Properties predicted by machine learning for materials that may not exist

Crystal & Symmetry & Case & Theory & WF [eV] \\
\hline
Ti4C2N & I4/mmm & (001) surface & ML-r2SCAN & 3.37 \\
Ag1 Mo3 & Pm-3n & (111) face & ML-r2SCAN+rVV10 & 4.27 \\
Cr3 S2 Tl2 & R-3m & (0001) face & ML-r2SCAN+rVV10 & 4.11 \\
FePdPt2 & P4/mmm & (104) surface & ML-r2SCAN & 5.12 \\
Ba3 Mn1 Zn2 & P4mm & (100) face & ML-r2SCAN & 2.56 \\
C2 P1 Sn1 Zr4 & P-6m2 & (11-22) face & ML-r2SCAN & 3.53 \\
Ir6 V5 & P2₁/m & (101) face & ML-r2SCAN & 4.51 \\
Cu6 Fe9 Ge20 & I4₁/a & (112) face & ML-PBEsol & 4.65 \\